Machine-learning estimates for known or invented materials.

ML-r2SCAN+D4 predicts that the (11-22) surface of Nb2Cs3I9 [P63/mmc] has a surface energy of 0.14 J/m².